Neural-network predictions for materials that may not exist

| crystal | space group | method | formation energy per atom [eV atom⁻¹] |
|---|---|---|---|
| NaSr2SbO | P4/mmm | ML-r²SCAN+rVV10 | -1.80 |